Estimated by a model fitted to DFT

{"compound": "SnSe (100) (Pnma) on a SrIn2O4 (100) substrate", "method": "surrogate r2SCAN+rVV10", "W_sep [J/m^2]": 1.16}